Ti$_{5}$Ni$_{4}$Al (No. 83) by ML-r2SCAN → vibrational free energy at 100 K 33.8 meV per atom
Pd5AlAu (P4/mmm) by ML-r2SCAN → elastic stiffness constant C$_{12}$ 144 GPa